Machine-learning estimates, not calculations

* TiSi2-type RuAl2(101) covered by monoclinic CuAl(10-1): ML-estimated r²SCAN+rVV10 (remark: this method failed a lab check: work of separation) ideal work of separation 2.91 J m⁻²
* D022 NbGa3(101) covered by hexagonal La10Si8O3(10-10): ML-estimated r²SCAN+rVV10 ideal work of separation 2.5 J m⁻²
* Im-3m V(110) on Im-3m W(100): ML-estimated r²SCAN+rVV10 ideal work of separation 5.53 J m⁻²
* cubic ThN(111) covered by hexagonal Ti5Si3(0001): ML-estimated r²SCAN+rVV10 ideal work of separation 2.93 J m⁻²
* chalcopyrite AgInTe2(001) covered by tetragonal V8N(100): ML-estimated r²SCAN+rVV10 (remark: this method failed a lab check: work of separation) ideal work of separation 2.38 J m⁻²
* Ag(001)/MgB-terminated aluminium diboride-structured MgB2(10−14) stack: ML-estimated r²SCAN+rVV10 (remark: this method has passed no lab check, and failed one on pairs that react) ideal work of separation 1.99 J m⁻²
* Pb(001) on ThO2(110) (fluorite structure): ML-estimated r²SCAN+rVV10 (remark: this method failed a lab check: a work of adhesion's change between two substrates) ideal work of separation 0.56 J m⁻²
* zircon-type GdVO4(100) covered by fcc Ni(111): ML-estimated r²SCAN+rVV10 (remark: this method failed a lab check: work of separation) ideal work of separation 1.15 J m⁻²
* tetragonal Hf2Ge(112) covered by orthorhombic Pd3Te2(010): ML-estimated r²SCAN+rVV10 ideal work of separation 3.39 J m⁻²
* spinel ZnCr2O4(110) covered by double perovskite Ca3WO6(10-1): ML-estimated r²SCAN+rVV10 ideal work of separation 2.62 J m⁻²
* I4/m Nb4N5(100) on Fm-3m Rb2O(111): ML-estimated r²SCAN+rVV10 (remark: this method failed a lab check: work of separation) ideal work of separation 0.62 J m⁻²
* tetragonal LaOCl(001) covered by half-Heusler LiAlSi(100): ML-estimated r²SCAN+rVV10 ideal work of separation 0.75 J m⁻²
* hexagonal BN(0001) covered by hexagonal Tc(10-11): ML-estimated r²SCAN+rVV10 (remark: this method failed a lab check: work of separation) ideal work of separation 1.11 J m⁻²
* Fm-3m Th(110) on P42/n Nb3Si(100): ML-estimated r²SCAN+rVV10 ideal work of separation 3.17 J m⁻²
* cubic AgBr(110) covered by tetragonal NbAs(103): ML-estimated r²SCAN+rVV10 (remark: this method failed a lab check: work of separation) ideal work of separation 0.85 J m⁻²
* palmierite-type Sr3V2O8(01-15) covered by orthorhombic Bi2GeO5(100): ML-estimated r²SCAN+rVV10 ideal work of separation 1.16 J m⁻²
* Pm-3m Ti3AlN(100) on Fm-3m CdO(100): ML-estimated r²SCAN+rVV10 (remark: this method failed a lab check: work of separation) ideal work of separation 2.35 J m⁻²
* D03 Fe3Al(100) covered by cubic TiC(100): ML-estimated r²SCAN+rVV10 ideal work of separation 3.6 J m⁻²
* orthorhombic Pb2OClF(010) covered by rhombohedral CuGaO2(01-12): ML-estimated r²SCAN+rVV10 ideal work of separation 0.64 J m⁻²
* orthorhombic SrCO3(101) covered by cubic BeS(110): ML-estimated r²SCAN+rVV10 ideal work of separation 0.61 J m⁻²
* tetragonal Zr5Te4(100) covered by C15 HfMo2(110): ML-estimated r²SCAN+rVV10 ideal work of separation 2.07 J m⁻²
* P63/mmc GaS(0001) on C2221 Y3TaO7(110): ML-estimated r²SCAN+rVV10 ideal work of separation 0.5 J m⁻²
* hcp Er(0001) covered by cubic LaMg2(111): ML-estimated r²SCAN+rVV10 ideal work of separation 2.16 J m⁻²
* Cu(111)/K-terminated cubic perovskite-structured KMgF3(001) stack: ML-estimated r²SCAN+rVV10 (remark: this method failed a lab check: a work of adhesion's change between two substrates) ideal work of separation 0.29 J m⁻²